{"formula": "InAsO4", "sg": "P21/c", "xc": "ML-DFT-r2SCAN", "remark": "without LO-TO splitting", "highest Γ-point phonon frequency [cm^-1]": 912}
{"formula": "SrLa2MnO6", "sg": "Pc", "xc": "ML-r²SCAN+U", "m_h [m_e]": 5.3}
{"formula": "PdSi in contact with Ga2AsP(001)", "xc": "ML-DFT-r2SCAN", "interfacial energy [J/m2]": 0.83}
{"formula": "CuAu(101) in contact with ZrO2(001) (baddeleyite type)", "xc": "ML-r²SCAN+rVV10 with HSE06 band edges", "electron Schottky barrier [eV]": 1.46}
{"formula": "GaTeCl", "sg": "Pnnm", "case": "Ta_Ga defect, under the most favorable growth conditions for the defect", "xc": "ML-r²SCAN+rVV10 with HSE06 band edges", "remark": "further charges may be stable", "energy of defect formation with the Fermi level at the gap centre [eV]": 2.59}
{"formula": "Sc3NaO", "sg": "Pm-3m", "xc": "ML-DFT-r2SCAN", "B_0 [GPa]": 66}
{"formula": "Si7Se4S10", "sg": "Ibam", "case": "S_Si defect", "xc": "ML-r²SCAN+rVV10 with HSE06 band edges", "remark": "further charges may be stable", "donor level (0/+1) above E_v [eV]": 0.56}
{"formula": "AgSn on amorphous SiO2", "xc": "ML-DFT-r2SCAN", "remark": "a learned potential made the glass; this method failed a lab check", "gate electrode EWF [eV]": 4.16}
{"formula": "Li6MoN4", "sg": "P42/nmc", "case": "Nd_Li defect", "xc": "ML-r²SCAN with HSE06 band edges", "remark": "further charges may be stable; 4f levels left out", "acceptor level (−1/0) above E_v [eV]": 3.57}
{"formula": "K2Ba2Pu3SeO16", "sg": "P-1", "xc": "ML-DFT-HSE06", "estimated band gap [eV]": 2.68}
{"formula": "film of cation-ordered rock-salt Li3NbO4(110) on cubic Mg3NF3(100)", "xc": "ML-r²SCAN+rVV10 with HSE06 band edges", "valence band offset E_v(Li3NbO4) − E_v(Mg3NF3) [eV]": -1.50}
{"formula": "ScMg5", "sg": "P4/mmm", "xc": "ML-DFT-r2SCAN", "heat of formation [eV atom⁻¹]": -0.01}
{"formula": "amorphous Sc0.6Mg0.4O1.3/single-layer WS2 interface", "xc": "ML-r²SCAN with hybrid band edges", "remark": "a learned potential made the glass; this method failed a lab check", "conduction-band offset ΔE_c (Sc0.6Mg0.4O1.3 relative to WS2) [eV]": 2.76}
{"formula": "Mg2Ge4Se5O5(100) slab", "sg": "C2", "xc": "an ML model of the study of adsorption in HSE06 (starting from r²SCAN's structures)", "ΔE_H* (HSE06) [eV]": -0.13}
{"formula": "Sr3(AsO4)2·2H2O", "sg": "C2/c", "xc": "ML-DFT-r2SCAN", "remark": "without LO-TO splitting", "highest Γ-point phonon frequency [cm^-1]": 3568}
{"formula": "a-SiO2/a-HfO2 heterostructure with a ternary oxide interlayer of 75 cation% Nd and 25 cation% Ge", "xc": "ML-DFT-r2SCAN", "remark": "a learned potential made the glass; this method failed a lab check; the HfO2 is largely crystalline", "threshold-voltage change (ΔV_TH) [V]": -0.460}